A fitted model's guesses for real and hypothetical materials (not first-principles results).

1. tetragonal Ba<sub>3</sub>CrSbO<sub>7</sub> (I4mm): ML-r2SCAN+U 44 component of the elastic stiffness tensor in Voigt notation 62.6 GPa
2. tetragonal FeCrMoO<sub>6</sub> (P4<sub>2</sub>nm): ML-r2SCAN+U and HSE06 11 component of the elastic stiffness tensor in Voigt notation 275 GPa
3. triclinic (NH<sub>4</sub>)<sub>2</sub>TiAs<sub>4</sub>O<sub>13</sub> (P-1): ML-r2SCAN+rVV10 shifted to the HSE06 gap Abbe number (ν<sub>d</sub>) 36.0
4. Y3MnC4 (yttrium manganese carbide) (No. 71): ML-r²SCAN largest sphere-integrated spin magnetic moment 2.92 Bohr magnetons
5. orthorhombic CsHS<sub>2</sub>O<sub>6</sub>F<sub>2</sub> (Cmm2): ML-r2SCAN with spin–orbit coupling energy separation of the spin-split valence bands 0.04 meV
6. Ba4SnGeS6 (P1): ML-r²SCAN estimated slope of the minimum direct gap vs. ln(V/V<sub>0</sub>) 1.53 eV
7. Sr2SnO4 (Imma): ML-r²SCAN wavenumber of the highest-lying longitudinal polar phonon 637 cm^-1
8. tetragonal BaNiIn<sub>6</sub> (P4/mmm): ML-r²SCAN average interband ε₂ between 800 and 2500 nm 33.2
9. tetragonal Sr<sub>2</sub>ScPt<sub>4</sub>Sb<sub>3</sub> (P-4m2): ML-r²SCAN reflectivity at 550 nm 42.8 %
10. monoclinic Ba<sub>4</sub>RhRu (C2/c): ML-r²SCAN shear-wave speed c<sub>s</sub> 1.179 km/s
11. tetragonal Pb<sub>9</sub>TiO<sub>11</sub> (P4): ML-r2SCAN+rVV10 atomisation energy per atom 4.57 eV per atom
12. rhombohedral ErYTe<sub>3</sub> (R3m): ML-r2SCAN+rVV10 (remark: 4f moments left out) magnetization M 0.000 μ_B/atom
13. GeSe (Pnma), at 300 K: ML-r2SCAN+rVV10 thermal-conductivity-weighted median phonon lifetime 11.6 ps
14. triclinic Cu<sub>3</sub>Ni<sub>9</sub>P<sub>2</sub>O<sub>17</sub> (P1): ML-r2SCAN+U spontaneous magnetization 0.013 T
15. trigonal Hf<sub>2</sub>MoO<sub>6</sub> (P321): ML-r2SCAN+U shifted to the HSE06 gap index of refraction at 589 nm for light polarized perpendicular to the c-axis 2.42
16. orthorhombic GdTiO<sub>3</sub> (Cmcm): ML-r²SCAN Fröhlich polaron coupling constant for holes 4.9
17. triclinic Rb<sub>2</sub>Mo<sub>2</sub>O<sub>7</sub> (P-1): ML-GGA-PBEsol atomic volume 17.6 Å³ per atom
18. orthorhombic La<sub>3</sub>Ir<sub>4</sub>Zn<sub>4</sub> (Immm): ML-r²SCAN T<sub>lum</sub> (film thickness 10 nm) 16.6 %
19. orthorhombic Sr<sub>2</sub>MoO<sub>4</sub>Cl (Pbcm): ML-r²SCAN wavenumber of the most intense infrared band 694 cm^-1
20. orthorhombic Ru<sub>2</sub>Si<sub>3</sub> (Pbcn), Zn<sub>Si</sub>: ML-r2SCAN with HSE06 band edges (remark: further charges may be stable) E<sub>CBM</sub> - E(−/0) 1.01 eV
21. tetragonal Ba<sub>2</sub>CaCd<sub>6</sub>B<sub>3</sub>NO<sub>2</sub> (P4/mbm): ML-r²SCAN 33 component of the elastic stiffness tensor in Voigt notation 106 GPa
22. orthorhombic La<sub>5</sub>Sb<sub>4</sub>Te (Immm): ML-r2SCAN+rVV10 unscreened Drude plasma energy 2.69 eV
23. Y2HfSe5 (Pnma): ML-r2SCAN+rVV10 and r2SCAN m* (hole polaron) 0.49 m_0
24. tetragonal Zn<sub>2</sub>GeTe<sub>4</sub> (I-42m), for T = 300 K: ML-r²SCAN thermal-conductivity-weighted median phonon lifetime 42 ps